ML-r²SCAN gives a (110)-oriented surface of CsKSiH₆ [P2₁3, no. 198] a specific surface energy of 0.17 J/m².
ML-DD-RSH-CAM predicts that Cu_Mn in strontium manganese copper arsenide Sr₃Mn₂Cu₂As₄ [P-3m1, no. 164] (remark: further charges may be stable) has a (+/0) CTL above the VBM of 0.01 eV.
ML-r²SCAN predicts that Rb₈Na₈Mg₇RuO₁₆ [Cm, no. 8] has a bulk modulus K of 53 GPa.
ML-r2SCAN+rVV10 with HSE06 band edges gives Cr_Cu in CuC₂N₃ [Cmcm, no. 63] (remark: further charges may be stable) a (+/0) CTL above the VBM of 1.75 eV.